Estimated by a model fitted to DFT

Within surrogate r²SCAN+rVV10, a Ni₃Ge(111)/silver(111) junction is found to have an interface separation energy of 2.61 J m⁻². Within surrogate r²SCAN+rVV10, a discandium carbide (0001)/trivanadium silicide (111) junction is found to have an interface separation energy of 3.09 J m⁻². Pm-3m LaSn3(100) on P63/mmc CaIn2P2(0001) was studied in surrogate r²SCAN+rVV10 (remark: this method failed a lab check: work of separation), where its interface separation energy equals 1.72 J m⁻². Within surrogate r²SCAN+rVV10, a chromium dioxide (100)/CuAu₃(100) junction is found to have an interface separation energy of 1.62 J m⁻². a SrPd₂(110)/cubic cadmium selenide (110) junction was studied in surrogate r²SCAN+rVV10 (remark: this method failed a lab check: work of separation), where its interface separation energy equals 1.47 J m⁻². Within surrogate r²SCAN+rVV10, a zirconium monogermanide (010)/aluminum(100) junction is found to have an interface separation energy of 2.3 J m⁻². Cmcm V2B3(010) on I-4 ZnIn2Te4(100) was studied in surrogate r²SCAN+rVV10 (remark: this method failed a lab check: work of separation), where its interface separation energy equals 1.74 J m⁻². Within surrogate r²SCAN+rVV10, P-6m2 TaN(11-20) on F-43m ZnSe(110) (remark: this method failed a lab check: work of separation) is found to have an interface separation energy of 1.52 J m⁻². a hexagonal cobalt(101̄0)/AlTi₄N₃(0001) junction was studied in surrogate r²SCAN+rVV10, where its interface separation energy equals 5.27 J m⁻². Within surrogate r²SCAN+rVV10, a Ba₂PCl(0001)/indium monosulfide (010) junction is found to have an interface separation energy of 0.64 J m⁻². an Ir₄Si₅(001)/CaAgP(101̄0) junction was studied in surrogate r²SCAN+rVV10 (remark: this method failed a lab check: work of separation), where its interface separation energy equals 2.2 J m⁻². a technetium(0001)/SmSF(001) junction was studied in surrogate r²SCAN+rVV10 (remark: this method failed a lab check: work of separation), where its interface separation energy equals 1.92 J m⁻². Within surrogate r²SCAN+rVV10, Ce(001) on N-ended MoN(11−20) (δ-MoN structure) (remark: this method has passed no lab check, and failed one on pairs that react) is found to have a work of interfacial separation per unit area of 3.46 J m⁻². Within surrogate r²SCAN+rVV10, P6/mmm NbAu2(10-10) on Fd-3m ZrMo2(111) is found to have an interface separation energy of 5.46 J m⁻². Within surrogate r²SCAN+rVV10, a β-Co(111)/scandium antimonide (100) junction is found to have an interface separation energy of 2.32 J m⁻². a platinum silicide (100)/palladium(110) junction was studied in surrogate r²SCAN+rVV10, where its interface separation energy equals 4.4 J m⁻².